Approximate values from a learned model (not calculations)

Calculations on (TeO2)0.883(Sc2O3)0.117 glass with ML-r2SCAN (remark: a learned potential made the glass) yield an estimated gap with tail states of 2.49 eV.
Calculations on NiAl(110)/matlockite-type LaOCl(001) with ML-r²SCAN+rVV10 with HSE06 band edges yield an electron barrier of 2.30 eV.
With ML-r2SCAN, we obtain for CuRh5Se8 (F-43m) an energy of formation of -0.45 eV/atom.
With ML-r2SCAN, we obtain for Mg4Co7Ge (Amm2) an energy of formation of -0.02 eV/atom.
With ML-r²SCAN+rVV10 with HSE06 band edges, we obtain for Au(111)/β-NaFeO2-type LiGaO2(100) an electron barrier of 2.41 eV.
Calculations on the (111) surface plane of Mg2TiZr3O6 (P-1) with ML-r2SCAN yield a surface energy of 1.40 J/m2.
With an ML model of the study of adsorption in HSE06+D4 (starting from r²SCAN's structures), we obtain for the (0001) surface plane of Mn3TiSe6 (R3) an adsorption energy of H by HSE06+D4 of 0.27 eV.
With ML-r²SCAN+rVV10, we obtain for C5H4Br2CuMn (P1) a hole mass of 10.3 m_e.
With ML-r2SCAN, we obtain for the (010) surface plane of Al2SiO5 (Pmmn) a surface energy of 0.98 J/m2.
With ML-r²SCAN+rVV10, we obtain for Y2CAs (I-42d) an energy of formation of -0.86 eV/atom.
With ML-DD-RSH-CAM, we obtain for interstitial H in Ge(TeO3)2 (P21/c) (remark: further charges may be stable) a transition level above valence band (0/-1) of 5.27 eV.
Calculations on Ta2Ni3Al (P63/mmc) with ML-r2SCAN yield a plasma frequency of 3.08 eV.
Calculations on the point defect V_O in scandia (Ia-3) with ML-r²SCAN with HSE06 band edges (remark: further charges may be stable) yield a transition level above valence band (0/-1) of 5.34 eV.
Calculations on H-doped Ti at 650 K with ML-r2SCAN yield a free energy of segregation to grain boundaries of 0.01 eV.
With ML-r2SCAN, we obtain for PbMoO3(TeO3) (P-1) a hole mass of 2.28 m_e.
Calculations on tetragonal BiOBr(001)/cubic BeSe(110) with ML-r²SCAN+rVV10 with HSE06 band edges yield a valence offset (film less substrate) of -1.54 eV.